# Machine-learning estimates for known or invented materials

[ML-r²SCAN+rVV10] 1L-PtSe₂ on a Ti(0001) electrode: unrelaxed work of separation W_sep = 3.93 J/m²
[ML-r²SCAN+rVV10] 1L-BiOCl on a Mo(110) electrode: unrelaxed work of separation W_sep = 0.89 J/m²
[ML-r²SCAN+rVV10] 1L-MoSe₂ on an Y(0001) electrode: unrelaxed work of separation W_sep = 2.04 J/m²
[ML-r²SCAN+rVV10] monolayer WSSe (Se side down) on Tl(0001): unrelaxed work of separation W_sep = 0.41 J/m²